At the ML-r2SCAN+rVV10 level, amorphous Sn63In23Zn14 oxide (remark: a learned potential made the glass) shows a bond length averaged over all bonds of 2.081 Å.